Surrogate-model predictions

## P6_3/mmc Ta3AlC2(0001) on top of Cmmm BiTi8O7(010)
surrogate r2SCAN+rVV10 results
separation work: 3.58 J/m^2

## Fm-3m TiN(100) on top of P6_3/mmc Nd(0001)
surrogate r2SCAN+rVV10 results
separation work: 1.68 J/m^2

## P2_13 RhSi(111) on top of I4/mmm Bi2O2Te(112)
surrogate r2SCAN+rVV10 results
remark: this method failed a lab check: work of separation
separation work: 1.68 J/m^2

## P4/mcc NbTe4(100) on top of Pm-3m RuAl(100)
surrogate r2SCAN+rVV10 results
separation work: 3.14 J/m^2

## Pnnm RuAs2(101) on I-4 ZnIn2Te4(100)
surrogate r2SCAN+rVV10 results
separation work: 0.96 J/m^2

## Im-3m Fe(110) on top of I-43m Pd16S7(110)
surrogate r2SCAN+rVV10 results
separation work: 3.45 J/m^2

## Y-terminated YB2(11−21)/Pd(111) interface
surrogate r2SCAN+rVV10 results
remark: this method has passed no lab check, and failed one on pairs that react
ideal work of separation (W_sep): 3.3 J/m^2

## C2/m NbAs2(20-1) on top of P6_3/mmc Hf(10-10)
surrogate r2SCAN+rVV10 results
separation work: 3.71 J/m^2